Task: estimate the ML-RPBE result for Hf₂MnOs(311) surface (space group Fm3̄m).
Answer: adsorption energy of H by RPBE -0.8 eV

Q: What does ML-RPBE give for the (11-20) surface of ZrGa2 (space group P63/mmc)?
A: The adsorption energy of O by RPBE is -1.6 eV.

Task: estimate the ML-RPBE result for the (10-10) surface of Mg5Ag (space group P-62m).
Answer: adsorption energy of C by RPBE 3.3 eV

Task: estimate the ML-RPBE result for Sc₃V₅Zn₂O₁₈(101) surface (space group P1).
Answer: adsorption energy of N by RPBE 0.9 eV